ML-r2SCAN gives the Be–Ti antisite pair in Ti2BeSi2 in P4/mbm, #127 (charge: 0) a total energy change on exchanging the positions of two nearby atoms of 3.0 eV.
ML-r²SCAN+U+rVV10 predicts that As3(O2)Cl13 in P-1, #2 has a bulk elastic modulus of 10 GPa.
ML-r²SCAN+rVV10 with HSE06 band edges gives the cubic Na2Se(111)/orthorhombic Sc2Te3(001) heterointerface an Ev(film) - Ev(substrate) of -1.4 eV.
ML-r²SCAN+rVV10 predicts that (Nb2O5)0.852(BaO)0.148 glass (remark: a learned potential made the glass) has a ρ of 4.3 g cm⁻³.
ML-r2SCAN gives Pd4Au5In in R3 a plasma energy ħω_p of 5.4 eV.
ML-r²SCAN with HSE06's shift gives amorphous Hf40La33Zr27 oxide (remark: a learned potential made the glass; this method failed a lab check) a predicted Tauc optical gap of 5.3 eV.
ML-r2SCAN gives the (110) Sr3SnF2 surface in Pnma, #62 a valence band maximum below the vacuum level of 2.5 eV.
ML-r²SCAN+rVV10 with HSE06 band edges predicts that P63/mmc Ta4AlC3(0001) on I-42d ZnSiAs2(100) (remark: this method failed a lab check) has an n-SBH of 1.3 eV.
ML-r²SCAN+rVV10 with HSE06 band edges predicts that Ru(0001)/HfSiO4(100) has an n-SBH of 2.9 eV.
ML-r2SCAN predicts that Ge24Te50Se26 glass (at.%) (remark: a learned potential made the glass) has a zero-frequency dielectric constant of 18.
ML-r2SCAN gives the (011) Gd2Y2Ge3 surface in Amm2, #38 a surface energy per unit area of 1.2 J m-2.
ML-r²SCAN+rVV10 predicts that cubic K2SiF6(111) with a cubic SrPd2(111) overlayer (remark: this method failed a lab check) has an interface separation energy of 0.5 J m-2.